Learned estimates of DFT results for possibly hypothetical materials.

Li3AgF6 [P21/c] | ML-r2SCAN+U | m*_DOS (electrons): 15.6 m0
Zn2Ga2WO7 [C2] | ML-r2SCAN meta-GGA | m*_DOS (electrons): 1.26 m0
LaCu2ScO2S2 [P4mm] | ML-r2SCAN meta-GGA | m*_DOS (electrons): 2.32 m0
Sr2InTaO6 [Fm-3m] | ML-r2SCAN meta-GGA | m*_DOS (electrons): 4.7 m0